Estimated by a model fitted to DFT

Within ML-r²SCAN+rVV10, cubic LiCl(100) with a cubic LaAlO3(100) overlayer is found to have a work of separation of 0.88 J m-2.

hexagonal Ru2B3(10-12) with an orthorhombic Mo2C(101) overlayer was studied in ML-r²SCAN+rVV10, where its work of separation equals 4.87 J m-2.

Within ML-r²SCAN+rVV10, rhombohedral CuInO2(01-12) with an orthorhombic PtGe2(101) overlayer (remark: this method failed a lab check: work of separation) is found to have a work of separation of 1.29 J m-2.

cubic PbS(100) with an orthorhombic ThS2(001) overlayer was studied in ML-r²SCAN+rVV10, where its work of separation equals 0.71 J m-2.

orthorhombic VB(111) with a cubic MgAg(100) overlayer was studied in ML-r²SCAN+rVV10, where its work of separation equals 2.53 J m-2.

Within ML-r²SCAN+rVV10, orthorhombic Cu3Al(100) with a hexagonal Ti2GaN(0001) overlayer is found to have a work of separation of 4.31 J m-2.

Within ML-r²SCAN+rVV10, cubic Cs2ZrCl6(110) with an orthorhombic Ca2Si(011) overlayer is found to have a work of separation of 0.65 J m-2.

Within ML-r²SCAN+rVV10, I-4 ZnGa2Se4(100) on P21/m PbTi3O7(100) is found to have a work of separation of 0.24 J m-2.

Fm-3m Rh(111) on Fd-3m LuRh2(110) was studied in ML-r²SCAN+rVV10, where its work of separation equals 4.21 J m-2.

CuZn(110) on Li2O(111) (antifluorite structure) was studied in ML-r²SCAN+rVV10 (remark: this method failed a lab check: a work of adhesion's change between two substrates), where its work of separation equals 0.7 J m-2.

Within ML-r²SCAN+rVV10, cubic ZnSe2(100) with a hexagonal Na3Sb(0001) overlayer is found to have a work of separation of 0.53 J m-2.

rhombohedral Ge4As2Te7(0001) with a tetragonal HfO2(100) overlayer was studied in ML-r²SCAN+rVV10, where its work of separation equals 0.54 J m-2.

Within ML-r²SCAN+rVV10, cubic RuSi(110) with a tetragonal Ga2AsP(100) [zincblende (110)] overlayer is found to have a work of separation of 2 J m-2.

tetragonal Sr2TiO4(001) with a hexagonal ZrNi3(0001) overlayer was studied in ML-r²SCAN+rVV10 (remark: this method failed a lab check: work of separation), where its work of separation equals 1.35 J m-2.

cubic MnS(100) with a cubic MgIn2S4(100) overlayer was studied in ML-r²SCAN+rVV10, where its work of separation equals 0.62 J m-2.

hexagonal HfB2(11-20) with a tetragonal TaP(001) overlayer was studied in ML-r²SCAN+rVV10, where its work of separation equals 5.35 J m-2.